cubic Zn5V3O7 [No. 225]
functional: ML-r²SCAN
mean sound speed: 3.78 km s⁻¹

Ba2Pd2Sn [C2/c]
functional: ML-r²SCAN
resistivity × MFP along the best axis: 21.3 ×10⁻¹⁶ Ω m²

orthorhombic SnAg3BaI2 [No. 47]
functional: ML-r²SCAN
imaginary part of the interband dielectric function at 1 eV: 4.73

rhombohedral Pt2PdMg3Y6 [No. 160]
functional: ML-r²SCAN
visible light transmittance of a 10 nm film: 38.2 %